Estimated by a model fitted to DFT

* HfZrO4 in Pc, C substituting for Hf in the first coordination shell of substitutional Ca on the Hf site, an ordered alloy: surrogate HSE06 binding energy associated with C_Hf(+1) + Ca_Hf(0) → C_Hf–Ca_Hf(+1) 1.41 eV
* beta-Ga2O3, lithium in place of one gallium atom paired with an oxygen interstitial: estimated HSE06 (remark: shallow levels aren't counted) ε(+2/+1) referenced to the valence band edge 0.85 eV
* bulk hexagonal BN, Lu_B substitutional defect as a nearest neighbour of F at a site normally held by N: estimated HSE06 (remark: shallow levels aren't counted) 0/-1 level relative to the VBM 4.71 eV
* wurtzite AlN, substitutional C on the N sublattice beside Ba substituting for Al: estimated HSE06 (remark: shallow levels aren't counted) -1/-2 level relative to the VBM 3.52 eV
* HfO2 in Pca21, Se on O's site next to interstitial C: surrogate HSE06 (remark: shallow levels aren't counted) thermodynamic 0/-2 level above the valence band 3.83 eV
* wurtzite GaN in P63mc, nearest-neighbour configuration of one Cd atom in place of a host Ga atom and Nb at a site normally held by Ga: ML-estimated HSE06 (remark: shallow levels aren't counted) (+1/0) level measured from the valence band maximum 2.54 eV
* LaAlO3 in R-3c, diffusing Au interstitials [+3], rhombohedral: ML-estimated HSE06 hopping barrier for long-range diffusion 2.56 eV
* 4H-SiC, substitutional gold on the carbon sublattice next to interstitial chlorine: ML-predicted HSE06 binding energy (positive if they attract) (Au_C(-2) + Cl_i(+1) → Au_C–Cl_i(-1)) 1.97 eV